BaBi2V2O9 in Cmc21
functional: ML-HSEsol
electronic permittivity: 4.8

Ag(111) on V-ended V3Si(111) (A15 structure)
functional: ML-r2SCAN+rVV10
remark: this method failed a lab check
work of separation: 2.6 J/m²

SnPtSe2S2 in P2/m, (100) surface
functional: ML-r2SCAN+rVV10
ionization energy: 6.1 eV

tetragonal BaCa3Zr4O12 in P4/mmm
functional: ML-DFT (r2SCAN)
remark: without LO-TO splitting
top optical phonon: 806 cm-1

Cr(110) on Pd2Si(10−11) (Fe2P structure)
functional: ML-r2SCAN+rVV10
remark: this method failed a lab check
work of separation: 3.3 J/m²

a-ZrO2 covered by NbPt, interfacial oxygen 7 nm⁻²
functional: ML-DFT (r2SCAN)
remark: a learned potential made the glass
unrelaxed work of separation: 3.6 J/m²

orthorhombic NaMgO2 in Pna2_1
functional: ML-hybrid DFT (HSE06)
energy of formation: -1.8 eV/atom

trigonal FeAl2(PO4)3 in P312
functional: ML-hybrid DFT (HSE06)
electronic permittivity: 2.5

orthorhombic YMoO4 in Cmmm, single Y ↔ Mo site swap, charge: 0
functional: ML-r2SCAN+U
energy to exchange two nearby atoms: 1.6 eV

hexagonal Ca3Fe2CoP4O13 in P6_3
functional: ML-r2SCAN+U
energy of formation: -2.6 eV/atom

orthorhombic NiZnSn in Pnma, (001) slab
functional: ML-DFT (r2SCAN)
surface energy: 1.0 J/m2

AlGaSb2 (001) covered by LaSi2
functional: ML-DFT (r2SCAN)
interface energy: -0.1 J/m²

amorphous (Al2O3)0.74(Bi2O3)0.2(Sc2O3)0.06
functional: ML-r2SCAN+rVV10
remark: a learned potential made the glass
Young's modulus: 117 GPa

amorphous (SnO2)0.659(In2O3)0.117(SiO2)0.156(WO3)0.067
functional: ML-r2SCAN+rVV10
remark: a learned potential made the glass
formation energy: -1.9 eV/atom

orthorhombic NbZnNi in Cmcm
functional: ML-DFT (r2SCAN)
shear modulus: 74 GPa

orthorhombic TaReB in Pmma, (301) slab
functional: ML-DFT (r2SCAN)
work function: 4.6 eV